Predictions of a model fitted to DFT for known or invented materials (not simulated directly).

When Ba$_{3}$Sm$_{2}$MoO$_{9}$ (Immm) is calculated with ML-DFT (r2SCAN), the mean electron mass is 1.37 m_e.
When SrGaO$_{4}$ (P-1) is calculated with ML-hybrid DFT (HSE06), the estimated band gap is 4.34 eV.
We ran ML-r2SCAN with HSE06's shift on a-PbO–Ta$_{2}$O$_{5}$–La$_{2}$O$_{3}$ (93 mol% PbO, 6.4 mol% Ta$_{2}$O$_{5}$, 0.5 mol% La$_{2}$O$_{3}$) (remark: a learned potential made the glass; this method failed a lab check) and found that its estimated Tauc gap is 2.83 eV.
We ran ML-DD-RSH-CAM on the H interstitial in CdSbP (C2) (remark: further charges may be stable) and found that its transition level above valence band (+1/0) is 0.66 eV.